crystal & method & interfacial energy σ [J/m2] \\
\hline
FePt on GaN(000-1) & ML-r2SCAN & 1.75 \\
Be on 6H-SiC(000-1) & ML-r2SCAN & 2.06 \\
Si(110)–Mn5Ge3 interface, with interfacial Sb & ML-r2SCAN & 2.09 \\
AlGaSb2(001)–Ni3Ge interface & ML-r2SCAN & 0.82 \\
Cd2SeTe(001)–Pd2Ga interface & ML-r2SCAN & 0.84 \\
ZnO(0001)–YSb interface & ML-r2SCAN & -2.42 \\
VNi3 on Ga2AsP(110) & ML-r2SCAN & 0.81 \\
V2H on Ga2AsSb(110) & ML-r2SCAN & 0.89 \\